Machine-learning estimates, not calculations

{"formula": "diamond", "case": "B_C-Cr_i complex", "xc": "ML-HSE06", "neutral complex dissociation energy [eV]": 5.6}
{"formula": "bulk 2H-MoS2", "case": "single Y atom replacing Mo and the Sn_Mo substitutional defect side by side", "xc": "estimated HSE06", "fixed-charge binding energy (q = -2) [eV]": -0.06}
{"formula": "bixbyite Sc2O3", "case": "As atom at an interstitial site in charge state +1", "xc": "estimated r2SCAN", "kinetic barrier to long-range diffusion [eV]": 1.28}
{"formula": "tetragonal rutile SnO2", "case": "substitutional Hf on the Sn sublattice next to an O atom at an interstitial site", "xc": "surrogate HSE06", "stabilization energy of the pair in Hf_Sn(0) + O_i(+2) → Hf_Sn–O_i(+2) [eV]": 0.71}
{"formula": "zinc-blende ZnSe", "case": "complex of a single Na interstitial and Se substituting for Zn at nearest-neighbour separation", "xc": "surrogate HSE06", "defect-pair binding energy for Se_Zn(0) + Na_i(+1) → Se_Zn–Na_i(+1) [eV]": 0.31}
{"formula": "monoclinic HfO2", "sg": "P21/c", "case": "Re_Hf-Si_Hf pair", "xc": "ML-predicted HSE06", "binding energy of the +2 complex [eV]": 0.61}
{"formula": "2H-WSe2", "sg": "P63/mmc", "case": "Ca on W's site next to Sc on W's site", "xc": "ML-estimated HSE06", "defect-pair binding energy for Ca_W(0) + Sc_W(-1) → Ca_W–Sc_W(-1) [eV]": 1.01}
{"formula": "hexagonal La2O3", "sg": "P-3m1", "case": "one Sn atom in place of a host La atom adjacent to one C atom in an interstitial position", "xc": "surrogate HSE06", "stabilization energy of the pair in Sn_La(-3) + C_i(-2) → Sn_La–C_i(-5) [eV]": 0.26}
{"formula": "wurtzite AlN", "case": "Ba on Al's site next to Ga on Al's site", "xc": "ML-predicted HSE06", "remark": "shallow levels aren't counted", "E(+2/+1) − E_VBM [eV]": 0.2}
{"formula": "AlAs", "sg": "F-43m", "case": "interstitial Br diffusion, zinc-blende, charge +1", "xc": "ML-HSE06", "energy barrier for diffusion (excluding formation) [eV]": 1.37}
{"formula": "rock-salt MgO", "case": "nearest-neighbor pair of F in place of one O atom and substitutional Cl on the O sublattice", "xc": "ML-predicted HSE06", "binding energy of the neutral pair [eV]": 0.47}
{"formula": "4H-SiC", "case": "Al_Si-Sn_Si complex", "xc": "ML-predicted HSE06", "remark": "shallow levels aren't counted", "(0/-1) level measured from the valence band maximum [eV]": 0.23}
{"formula": "quartz (SiO2)", "sg": "P3221", "case": "nearest-neighbour configuration of a single As atom replacing O and the Sn_Si substitutional defect", "xc": "ML-HSE06", "fixed-charge binding energy for As_O(-1) + Sn_Si(-1) → As_O–Sn_Si(-2) [eV]": -0.41}
{"formula": "orthorhombic Si2N2O", "case": "Ca replacing a Si atom paired with a S atom occupying a N site", "xc": "ML-HSE06", "complex binding energy with E_F at mid-gap [eV]": 2.2}
{"formula": "GeO2", "case": "S interstitial in the -2 charge state, rutile", "xc": "ML-predicted r2SCAN", "migration energy [eV]": 0.62}
{"formula": "rhombohedral LaAlO3", "case": "Ga at a La site next to Ti in place of one La atom", "xc": "ML-HSE06", "binding energy (positive if they attract) (Ga_La(0) + Ti_La(+1) → Ga_La–Ti_La(+1)) [eV]": 0.36}
{"formula": "monoclinic ZrO2", "case": "substitutional Sr on the Zr site as a nearest neighbour of In substituting for Zr", "xc": "ML-HSE06", "stabilization energy of the pair in In_Zr(0) + Sr_Zr(0) → In_Zr–Sr_Zr(0) [eV]": 0.85}
{"formula": "CdTe", "sg": "F-43m", "case": "Mn interstitial in the +1 charge state, zinc-blende", "xc": "ML-predicted HSE06", "hopping barrier for long-range diffusion [eV]": 0.51}
{"formula": "YOF", "sg": "R-3m", "case": "migration of interstitial N, rhombohedral, charge -1", "xc": "surrogate r2SCAN", "migration energy [eV]": 1.53}
{"formula": "sapphire (Al2O3)", "case": "As substituting for O next to a Ge atom occupying an Al site", "xc": "estimated HSE06", "remark": "shallow levels aren't counted", "transition level above valence band (0/-2) [eV]": 6.15}
{"formula": "zinc-blende ZnTe", "case": "interstitial vanadium diffusion, +3 charge state", "xc": "ML-r²SCAN", "migration barrier [eV]": 1.23}
{"formula": "rutile TiO2", "sg": "P42/mnm", "case": "nearest-neighbour pair of one Nb atom in place of a host Ti atom and Si substituting for Ti", "xc": "ML-HSE06", "energy gain upon Nb_Ti(+1) + Si_Ti(+1) → Nb_Ti–Si_Ti(+2) [eV]": 0.01}
{"formula": "Si", "sg": "Fd-3m", "case": "Cl in interstitial configuration in the -1 charge state, diamond-cubic", "xc": "ML-estimated r2SCAN", "kinetic barrier to long-range diffusion [eV]": 1.13}
{"formula": "tetragonal SrTiO3", "sg": "I4/mcm", "case": "Ag on Sr's site next to a vacancy of O", "xc": "surrogate HSE06", "binding energy (positive if they attract) (Ag_Sr(0) + v_O(+2) → Ag_Sr–v_O(+2)) [eV]": 0.25}
{"formula": "InGaZnO4", "sg": "P2/m", "case": "single La atom replacing Ga directly beside a single Y atom replacing In, an ordered alloy", "xc": "estimated HSE06", "binding energy in the neutral charge state [eV]": 0.08}
{"formula": "zinc-blende InP", "case": "In_i defect in the first coordination shell of the Zr-on-In substitution", "xc": "surrogate HSE06", "pair binding energy (Zr_In(+1) + In_i(+1) + e⁻ → Zr_In–In_i(+1)) [eV]": 0.08}
{"formula": "h-BN", "sg": "P63/mmc", "case": "Be at a site normally held by B adjacent to a single W atom replacing B", "xc": "ML-estimated HSE06", "Fermi-level-dependent binding energy at mid-gap [eV]": 1.23}
{"formula": "BeO", "sg": "P63mc", "case": "interstitial Ru atom [0], wurtzite", "xc": "surrogate r2SCAN", "diffusion barrier [eV]": 1.06}
{"formula": "β-Si3N4", "case": "Ba on Si's site next to Ge on Si's site", "xc": "estimated HSE06", "energy gain upon Ba_Si(-2) + Ge_Si(0) → Ba_Si–Ge_Si(-2) [eV]": 0.04}
{"formula": "HfSiO4", "sg": "I41/amd", "case": "W_Si-Y_Hf pair", "xc": "ML-estimated HSE06", "binding energy of the -2 complex [eV]": -0.14}
{"formula": "alpha-SnO", "case": "interstitial Mn atom and Hf at a site normally held by Sn side by side", "xc": "surrogate HSE06", "remark": "shallow levels aren't counted", "thermodynamic +2/+1 level above the valence band [eV]": 0.43}
{"formula": "bixbyite In2O3", "sg": "Ia-3", "case": "Zn_In substitutional defect with an interstitial Cu atom as its nearest neighbour", "xc": "surrogate HSE06", "remark": "shallow levels aren't counted", "energy of the +2/+1 transition above the valence band top [eV]": 0.78}